ML estimates for real and hypothetical materials.

When a dilute P impurity in face-centered cubic Pd is calculated with ML-r²SCAN, the heat of solution from its element is -0.94 eV.
We ran ML-r²SCAN+U on a (10-11) slab of IrF3 (R-3) (from the bulk band edges) and found that its ionization energy is 7.19 eV.
When Cl on O's site in In2Ti2O7 (C2/m) (in the growth that favours it most) is calculated with ML-r²SCAN with HSE06 band edges (remark: further charges may be stable), the formation energy with Fermi level in mid gap is 0.60 eV.
When a (110) slab of LaZr8TiGa2 (Cccm) is calculated with ML-r²SCAN, the surface energy is 1.59 J/m2.